Surrogate-model predictions

{"formula": "P-31m Ta2N(0001) on Imm2 Cu2GeTe3(121)", "xc": "ML-predicted r²SCAN+rVV10", "work of separation W_sep [J m⁻²]": 3.26}
{"formula": "monoclinic hafnium triselenide (001) on an orthorhombic SrCaSn(100) substrate", "xc": "ML-predicted r²SCAN+rVV10", "work of separation W_sep [J m⁻²]": 1.12}
{"formula": "Fddd TiGe2(001) on Im-3m Li(111)", "xc": "ML-predicted r²SCAN+rVV10", "work of separation W_sep [J m⁻²]": 1.76}
{"formula": "Pm-3m NdCd(110) on Pnma Ir3Si4(100)", "xc": "ML-predicted r²SCAN+rVV10", "work of separation W_sep [J m⁻²]": 2.71}
{"formula": "L12 VRh3(100) on a cubic barium stannate (100) substrate", "xc": "ML-predicted r²SCAN+rVV10", "remark": "this method failed a lab check: work of separation", "work of separation W_sep [J m⁻²]": 2.81}
{"formula": "tin selenide (010) (Cmcm) on a trigonal CaMg2As2(10-11) substrate", "xc": "ML-predicted r²SCAN+rVV10", "work of separation W_sep [J m⁻²]": 0.56}
{"formula": "cubic cesium auride (110) on a cubic copper(I) iodide (110) substrate", "xc": "ML-predicted r²SCAN+rVV10", "work of separation W_sep [J m⁻²]": 0.43}
{"formula": "fcc gold(111) on a cubic argon(100) substrate", "xc": "ML-predicted r²SCAN+rVV10", "remark": "this method failed a lab check: work of separation", "work of separation W_sep [J m⁻²]": 0.23}